Estimates, from a fitted model

# ML-estimated lattice constant c [Å]; ML-estimated melting point [K]; ML-estimated heat conductivity [W/(m K)]
Ba3GdRhO6 [R-3c] 12.18 1937 1.36
BaSbPt0.75Pd0.25 [P-6m2, hexagonal] 7.06 1455 10.8
Co6Ga0.75Ni0.25 [R-3m] 9.33 1494 44.0
ordered K1.5Rb0.5PO3F [P-3m1, trigonal] 7.12 1161 1.12
Sn1.39Bi0.61Pd [I4/mcm] 8.51 842 18.2
SrFe2As2Sn0.0135Ge0.0015 [I4/mmm, tetragonal] 13.00 1546 2.56
Ba3RbIrO6 [R-3c, rhombohedral] 14.75 1569 1.30